Surrogate-model predictions

4H-SiC, substitutional germanium on the carbon sublattice next to a S_C substitution by ML-estimated HSE06 → complex binding energy for total charge 0 -0.09 eV
α-quartz GeO2, F_O-La_Ge pair by ML-predicted HSE06 → fixed-charge binding energy (q = +2) 0.95 eV
HfZrO4 (Pc), complex of substitutional nitrogen on the oxygen sublattice and zinc in place of one hafnium atom, an ordered alloy by ML-predicted HSE06 (remark: shallow levels aren't counted) → distance of the +3/+2 level below the conduction band 4.01 eV
polar orthorhombic HfO2, tungsten on the hafnium site beside a strontium atom occupying a hafnium site by ML-HSE06 (remark: shallow levels aren't counted) → location of ε(+2/0) above the valence band edge 0.87 eV
InGaAs2, H atom at an interstitial site carrying total charge -1, ordered zinc-blende by estimated r2SCAN → energy barrier for diffusion (excluding formation) 0.72 eV
Si2N2O (Cmc21), single Sc atom replacing Si next to the Y-on-Si substitution by estimated HSE06 → charge-neutral pair binding energy 0.75 eV
2H-AlN, single Cl atom replacing N with interstitial N as its nearest neighbour by estimated HSE06 (remark: shallow levels aren't counted) → +2/+1 charge-state transition energy above the VBM 0.53 eV
cubic GaAs, complex of Re substituting for Ga and Te replacing an As atom by ML-estimated HSE06 (remark: shallow levels aren't counted) → +1/0 charge-state transition energy above the VBM 0.92 eV